Estimates for ideal, clean interfaces

Q: What does ML-estimated r²SCAN+rVV10 give for P63/mmc Tb(0001) on R-3c Zr3O(0001)?
A: The work of separation is 2.77 J m⁻².

Q: What does ML-estimated r²SCAN+rVV10 give for Pnma BiF3(101) on a F-43m CdS(111)B substrate?
A: The work of separation is 0.94 J m⁻².

Task: estimate the ML-estimated r²SCAN+rVV10 result for C2/m TaSb2(10-1) on an Im-3m Li(100) substrate.
Answer: work of separation 1.8 J m⁻²

Q: What does ML-estimated r²SCAN+rVV10 give for Pnnm Pd2B(010) on Fm-3m Mg2Si(110) (remark: this method failed a lab check: work of separation)?
A: The work of separation is 2.67 J m⁻².

Q: What does ML-estimated r²SCAN+rVV10 give for Fm-3m HfN(100) on Pm-3m Ca3PN(100) (remark: this method failed a lab check: work of separation)?
A: The work of separation is 1.81 J m⁻².

Task: estimate the ML-estimated r²SCAN+rVV10 result for P3121 IrGe4(10-11) on I4/mmm In(101).
Answer: work of separation 1.28 J m⁻²

Q: What does ML-estimated r²SCAN+rVV10 give for P4/nmm BiOBr(001) on a Pa-3 PtP2(110) substrate?
A: The work of separation is 0.36 J m⁻².

Task: estimate the ML-estimated r²SCAN+rVV10 result for Im-3m Nb(100) on a P21/m Ta2Se3(10-1) substrate.
Answer: work of separation 2.35 J m⁻²